Properties predicted by machine learning.

Ti2NdO5 (space group No. 55) was studied in ML-r2SCAN+U and HSE06, where its static dielectric constant equals 20.